Machine-learning estimates, not calculations

According to ML-predicted DFT-HSE06, a Be–Mo defect pair (Be_Hf–Mo_Hf) in polar orthorhombic HfO2 (space group Pca2_1) has a pair binding energy for neutral pair from neutral constituents (positive if bound) of 4.44 eV.
At the estimated DFT-HSE06 level, a Ba–Si defect pair (Ba_Si–Si_C) in 4H-SiC shows a pair binding energy for Ba_Si (q = +2) + Si_C (q = +1) → (Ba_Si–Si_C) (q = +3) (positive if bound) of 2.47 eV.